Estimates, from a fitted model

Columns: ML-estimated energy of formation [eV/atom]; ML-estimated shear modulus [GPa]; ML-estimated Debye temperature [K]; ML-estimated Vickers hardness [GPa]; ML-estimated thermal conductivity λ [W/(cm K)]
FeW3: 0.07 133 360 13.5 0.16
MgHf<sub>3</sub>Pt<sub>4</sub> (space group I4/mmm, #139): -1.05 66 250 5.8 0.23
F<sub>4</sub>LiP: -2.84 7.2 243 1.41 0.018
Ag2SnI6 (space group P21/c): -0.38 7.1 109 0.77 0.0041
InPb<sub>2</sub>I<sub>7</sub>: -0.60 7.1 102 0.57 0.0035
Co<sub>6</sub>W<sub>7</sub> (space group R-3m, #166): -0.03 114 362 13.9 0.16
LiHoSiO<sub>4</sub>: -3.37 62 514 7.6 0.035
Rb<sub>2</sub>NaYCl<sub>6</sub>: -2.45 10.6 208 0.68 0.010